Estimated by a model fitted to DFT

When a NbSi2(0001)/NbIr(101) stack is calculated with estimated r²SCAN+rVV10, the interfacial work of separation is 4.69 J m⁻².
When an Ag(111)/ZrIr3(100) stack is calculated with estimated r²SCAN+rVV10, the interfacial work of separation is 3.15 J m⁻².